Surrogate-model predictions

crystal & theory & remark & W_sep [J/m2] \\
\hline
monoclinic Hf2Te(001) with an orthorhombic Pd3B(001) overlayer & ML-predicted r2SCAN+rVV10 & - & 2 \\
tetragonal Ni3P(101) with a hexagonal Zr2InN(0001) overlayer & ML-predicted r2SCAN+rVV10 & - & 4.7 \\
Immm Nb3B4(001) on P4/mmm CuAu(001) & ML-predicted r2SCAN+rVV10 & - & 4.1 \\
cubic ScPd3(111) with a monoclinic TaTe2(20-1) overlayer & ML-predicted r2SCAN+rVV10 & - & 1.5 \\
trigonal Te(10-10) with a cubic ZrO2(110) overlayer & ML-predicted r2SCAN+rVV10 & - & 0.5 \\
tetragonal Gd2BiO2(001) with a cubic NdHg(110) overlayer & ML-predicted r2SCAN+rVV10 & - & 2.2 \\
trigonal Sm2O2S(01-11) with an orthorhombic Ga(001) overlayer & ML-predicted r2SCAN+rVV10 & this method failed a lab check: work of separation & 0.7 \\
tetragonal SrGa4(103) with a cubic Na(110) overlayer & ML-predicted r2SCAN+rVV10 & - & 0.9 \\
I4/mmm NbPd3(001) on Fm-3m Na2S(111) & ML-predicted r2SCAN+rVV10 & this method failed a lab check: work of separation & 0.9 \\
Fd-3m YNi2(111) on Fm-3m ScB12(111) & ML-predicted r2SCAN+rVV10 & - & 5.5 \\
tetragonal SnO(001) with a cubic RuSe2(100) overlayer & ML-predicted r2SCAN+rVV10 & - & 0.5 \\
Pm-3m YMg(100) on P63/mmc AuSn(10-10) & ML-predicted r2SCAN+rVV10 & - & 2.6 \\
P63/mmc Re(10-10) on R-3c Ni3C(01-12) & ML-predicted r2SCAN+rVV10 & - & 5.3 \\
tetragonal TiAlN2(110) [rock salt (100)] with a cubic YZn(110) overlayer & ML-predicted r2SCAN+rVV10 & - & 1.6 \\
F-43m BeTe(110) on Cc Cu2SnS3(010) & ML-predicted r2SCAN+rVV10 & - & 1.4 \\
orthorhombic LaRhO3(001) with a trigonal Co2AlSi2(11-20) overlayer & ML-predicted r2SCAN+rVV10 & this method failed a lab check: work of separation & 2.7 \\
Cmcm CaAg(010) on Pm-3m HoTl(100) & ML-predicted r2SCAN+rVV10 & - & 1.6 \\
R-3m KDyS2(10-14) on Fd-3m ZnCr2O4(100) & ML-predicted r2SCAN+rVV10 & - & 1.4 \\
trigonal HfSe2(0001) with a cubic Fe3O4(111) overlayer & ML-predicted r2SCAN+rVV10 & this method failed a lab check: work of separation & 0.7 \\
P6/mmm ZrB2(10-11) on R-3m TlSbTe2(0001) & ML-predicted r2SCAN+rVV10 & this method failed a lab check: work of separation & 0.7 \\
P213 ZrOS(100) on I-4 Cu2ZnSnSe4(001) & ML-predicted r2SCAN+rVV10 & - & 1.7 \\
orthorhombic BaGeO3(001) with a tetragonal MoO2(100) overlayer & ML-predicted r2SCAN+rVV10 & this method failed a lab check: work of separation & 0.5 \\
tetragonal TaP(001) with a rhombohedral Bi(01-12) overlayer & ML-predicted r2SCAN+rVV10 & - & 2.9 \\
rhombohedral Ba2BiSbO6(10-14) with a tetragonal BaHfN2(001) overlayer & ML-predicted r2SCAN+rVV10 & - & 0.7 \\